# Machine-learning estimates for known or invented materials (not calculations)

Compound, Symmetry, Case, Theory, Remark, Result
"W (111) (Pm-3n)/trigonal MgBr2 (0001), fit 2", -, -, ML-r2SCAN+rVV10 with HSE06 band edges, this method failed a lab check, electron injection barrier 0.93 eV
β-Al0.5In0.25Ga1.25O3/β-Al1.5Ga0.5O3 on β-Al0.5In0.5GaO3(010), -, -, an ML model of a dielectric-dependent hybrid+SOC, this method failed a lab check, VBO (first layer relative to the second layer) 0.25 eV
Ru7B3, P6_3mc, -, ML-DFT (PBEsol), -, predicted E_gap 0.00 eV
Mn(TeO4)(OH)·2H2O, P2_1/c, -, ML-r2SCAN+U+rVV10, -, average electron effective mass 5.4 m₀
a-Co81Ca19, -, -, ML-r2SCAN meta-GGA, a learned potential made the glass, formation energy 0.12 eV/atom
BaAu2Sn4, P42/mnm, (221) surface, ML-r2SCAN meta-GGA, -, surface energy γ 0.52 J m-2
"junction between In0.5Ga0.5As0.5625P0.4375 and In0.125Al0.25Ga0.625P, coherently strained to (001)-oriented GaAs", -, -, ML-HSE06+SOC, this method failed a lab check, CBO (second layer relative to the first layer) 0.21 eV
BaNd2PtO5, P4/mbm, -, ML-r2SCAN meta-GGA, -, average electron effective mass 0.83 m₀
AcNaTeSe, R3m, "(11-20) slab, from the bulk band edges", ML-HSE06 hybrid DFT, -, ionization energy 5.11 eV
amorphous Sb47Ge47Lu6, -, -, ML-r2SCAN+rVV10, a learned potential made the glass, E-modulus 49.8 GPa
bilayer AgTaP2Se6, -, -, ML-r2SCAN+rVV10, this method failed a lab check, work of adhesion (Wad) 0.274 J m-2
BaSr2Ti2O7, P42/mnm, (001) surface, ML-r2SCAN meta-GGA, -, ionization energy 3.59 eV
"hexagonal Tc (10-11)/cubic TmAu (110) junction, fit 3", -, -, ML-r2SCAN+rVV10, this method failed a lab check, ideal work of separation (W_sep) 3.42 J m-2
tetragonal MnPd (110)/TaN (11-20) (P-6m2) junction, -, -, ML-r2SCAN+rVV10, this method failed a lab check, ideal work of separation (W_sep) 3.42 J m-2
Pt3O3N2, Amm2, -, ML-HSE06 hybrid DFT, -, heat of formation -0.09 eV/atom
S9H11ClCuN6, C2/c, -, ML-r2SCAN+rVV10, -, predicted E_gap 1.04 eV
NiGe–CdSe (0001) interface, -, -, ML-r2SCAN meta-GGA, -, specific interface energy γi 1.09 J m-2
melt-quenched amorphous Al16Te66S18, -, -, ML-r2SCAN with HSE06's shift, a learned potential made the glass; this method failed a lab check, predicted Tauc band gap 0.66 eV
GeRu2O6, P4_2/mnm, (110) slab, ML-r2SCAN meta-GGA, -, ionization energy 6.19 eV
melt-quenched amorphous Ga33Ge36Se31, -, -, ML-r2SCAN+D3, a learned potential made the glass, predicted Eg (without band tails) 1.57 eV
CdHgNi2, F222, -, ML-r2SCAN meta-GGA, -, predicted E_gap 0.00 eV
La2Sn5 on CdTe(001), -, -, ML-r2SCAN with HSE06 band edges, this method failed a lab check, electron injection barrier -0.05 eV
Mg6Pd5Bi, Immm, -, ML-r2SCAN meta-GGA, -, predicted E_gap 0.00 eV
Au2Rh2Y5, Cmce, -, ML-r2SCAN meta-GGA, -, heat of formation -0.81 eV/atom